At the ML-r²SCAN level, Co₅₅Hf₂₄B₂₁ glass (remark: a learned potential made the glass) shows a density of 10.81 g/cm³.

According to ML-r²SCAN, MgRh₄Zn₂Ge in P4/mmm, no. 123 has a formation energy of -0.58 eV per atom.

At the ML-r2SCAN+rVV10 level, Cs₂PtPo₂ in Immm, no. 71 shows a shear modulus of 11.2 GPa.

According to ML-r2SCAN+rVV10, rutile-type SnO₂ (110) covered by Rh (111) (remark: this method failed a lab check) has a work of separation of 1.83 J/m².